Neural-network predictions for materials that may not exist:

| compound | functional | remark | n-type Schottky barrier [eV] |
|---|---|---|---|
| monolayer SnSe2 on Ti3C2Cl2 | ML-r2SCAN+rVV10 with HSE06 band edges | this method failed a lab check | 0.19 |
| monolayer SnS2 on Pb(110) | ML-r2SCAN+rVV10 with HSE06 band edges | this method failed a lab check | 0.16 |
| NbS2/PdSe2 monolayer contact | ML-r2SCAN+rVV10 with HSE06 band edges | this method failed a lab check | 1.81 |
| Cu(111)/ZrSe2 monolayer contact | ML-r2SCAN+rVV10 with HSE06 band edges | this method failed a lab check | 0.22 |
| Pd(111)/PbI2 monolayer contact | ML-r2SCAN+rVV10 with HSE06 band edges | this method failed a lab check | 0.66 |
| monolayer BiOBr on Ti(0001) | ML-r2SCAN+rVV10 with HSE06 band edges | this method failed a lab check | -0.28 |
| Tl(10-10)/MoSi2N4 monolayer contact | ML-r2SCAN+rVV10 with HSE06 band edges | this method failed a lab check | 0.08 |
| Pd(111)/HfSe2 monolayer contact | ML-r2SCAN+rVV10 with HSE06 band edges | this method failed a lab check | 0.40 |